However they are worded, all statements below give machine-learned estimates of the named method's results, not calculations or measurements. Some random noise has been added.

The ML-estimated r²SCAN number for the relaxed adhesion energy (work per area to split the interface, minimized over which surface keeps the impurity) of the Ni(001)/LiTaO3(11-20) junction incorporating an amount of sulfur equivalent to 0.43 ML (remark: not checked against measurements) is about 0.1 J m⁻².
For the interface between Al3Sc(111) and MgF2(110) containing sulfur at 9.3 atoms per nm² (remark: not checked against measurements), we find the ML-estimated r²SCAN work of separation after relaxation to be about 0.46 J m⁻².
The value we adopt for the ML-estimated r2SCAN+rVV10 relaxed separation work of the NiAl(110)/YB2(10-11) interface after the addition of 1.3e15 hydrogen atoms per square centimetre (remark: this method has passed no lab check, and failed one on pairs that react) is 1.1 J m⁻².
With ML-estimated r²SCAN, the dopant segregation energy (best interface site relative to the semiconductor interior, negative if the interface is preferred) for a single zirconium interstitial at the buried interface of a-Al0.8Y0.2O1.5-covered Ge(001) (remark: an idealized interface; a learned potential made the glass) is about -3.1 eV.
Note on an interface between Ca and Si(110) containing the N_i defect (remark: an idealized interface): best-site segregation energy (interface minus semiconductor interior) with ML-estimated r²SCAN is -3.1 eV.
For reference, the ML-estimated HSE total neutral-cluster binding energy for a cluster of two As and two Ga substituted next to a vacancy in diamond-cubic Ge (Fd-3m) is about 3.9 eV.
Using ML-estimated r²SCAN, we find that the best-site segregation energy for boron substituting for Si at an interface site in the YTe (relaxed from COD 9008769)/Si(111) stack (remark: an idealized interface) is -0.8 eV.
Method: ML-estimated HSE; property: binding energy (drop in energy from two distant neutral defects to one neutral pair); structure: single-layer WSe2 with one strontium atom in place of a host W atom sitting right next to molybdenum substituting for W; value: 0.84 eV.
What does ML-estimated HSE give for the binding energy (positive if they attract) (between neutral defects) of the Mn–Na complex (Mn_Si–Na_i) in zinc-blende Si0.5Ge0.5 (chemically ordered alloy)? 1.8 eV.
Question: For hydrogen at an interstitial site where V3Pd meets Si(110) (remark: an idealized interface), what is the minimum segregation energy (interface minus semiconductor interior, at the most favourable site) in ML-estimated r²SCAN? Answer: about -1.4 eV.
Q: What is the ML-estimated HSE pairing energy (isolated neutral defects minus neutral pair, positive if bound) for a single hydrogen atom replacing S paired with the P_S substitutional defect at nearest-neighbour distance in single-layer WS2? A: about 1.5 eV.
ML-estimated HSE predicts the pair dissociation energy (energy needed to split the neutral pair into isolated neutral defects) for a single oxygen atom replacing Se in the first coordination shell of indium at a site normally held by W in single-layer WSe2 to be 0.9 eV.
What does ML-estimated HSE give for the binding energy (positive if they attract) (between neutral defects) of Cuᵢ-As_O in alpha-aluminium oxide (R3̄c)? 5.15 eV.
In this work, the segregation energy (final minus initial energy as the dopant leaves the semiconductor interior for the best interface site) for one nickel atom in an interstitial position located at the Ge(111)/Hf5Si3 boundary (remark: an idealized interface) at the ML-estimated r²SCAN level is -1.7 eV.
